# A fitted model's guesses for real and hypothetical materials (not first-principles results)

Q: What does ML-r2SCAN+rVV10 with HSE06 band edges give for 1L PdSe2 contacted by Re(10-10) (remark: this method failed a lab check)?
A: The Φ_Bn is 1.26 eV.

Q: What does ML-r2SCAN+rVV10 with HSE06 band edges give for 1L TiS3 contacted by IrTe2 (remark: this method failed a lab check)?
A: The Φ_Bn is 0.50 eV.

Task: estimate the ML-r2SCAN+rVV10 with HSE06 band edges result for 1L Bi2Te3 contacted by CoSi2(110) (remark: this method failed a lab check).
Answer: Φ_Bn -0.61 eV

Task: estimate the ML-r2SCAN+rVV10 with HSE06 band edges result for 1L α-In2Se3 (tetrahedral In down) contacted by Cu(100) (remark: this method failed a lab check).
Answer: Φ_Bn 0.21 eV

Task: estimate the ML-r2SCAN+rVV10 with HSE06 band edges result for 1L BiOI contacted by Pt(100) (remark: this method failed a lab check).
Answer: Φ_Bn -0.25 eV

Q: What does ML-r2SCAN+rVV10 with HSE06 band edges give for 1L PdSe2 contacted by Ag(110) (remark: this method failed a lab check)?
A: The Φ_Bn is 0.69 eV.

Q: What does ML-r2SCAN+rVV10 with HSE06 band edges give for monolayer SnSe2 on Mg(0001) (remark: this method failed a lab check)?
A: The Φ_Bn is 0.09 eV.

Q: What does ML-r2SCAN+rVV10 with HSE06 band edges give for 1L h-BN contacted by PtTe (remark: this method failed a lab check)?
A: The Φ_Bn is 3.58 eV.

Q: What does ML-r2SCAN+rVV10 with HSE06 band edges give for 1L WSSe (S side down) contacted by AuAl2(111) (remark: this method failed a lab check)?
A: The Φ_Bn is 0.45 eV.

Q: What does ML-r2SCAN+rVV10 with HSE06 band edges give for 1L PdSe2 contacted by NiTe2 (remark: this method failed a lab check)?
A: The Φ_Bn is 0.92 eV.

Task: estimate the ML-r2SCAN+rVV10 with HSE06 band edges result for monolayer PdSe2 on Hf(0001) (remark: this method failed a lab check).
Answer: Φ_Bn 1.20 eV

Task: estimate the ML-r2SCAN+rVV10 with HSE06 band edges result for 1L WSi2N4 contacted by Td-WTe2 (remark: this method failed a lab check).
Answer: Φ_Bn 1.58 eV